Formula  Space group  Functional  Bare plasma frequency ω_pl [eV]
La₂SiP  P6̄2c  ML-r2SCAN meta-GGA  1.99
SrMgAuGa₂  Imm2  ML-r2SCAN meta-GGA  5.18
Li₂INb  P4/mmm  ML-r2SCAN meta-GGA  3.70
Ba₄Ca₆Zn₉In₂Au₂₁  P4mm  ML-r2SCAN meta-GGA  4.10
Sr₃Ag₃Al  C2/m  ML-r2SCAN meta-GGA  2.82
Pd₆Si₂P  P6̄2m  ML-r2SCAN meta-GGA  4.40
ScFeOs₂  Fm3̄m  ML-r2SCAN meta-GGA  4.63
Pd₆AuHg  C2/m  ML-r2SCAN meta-GGA  4.49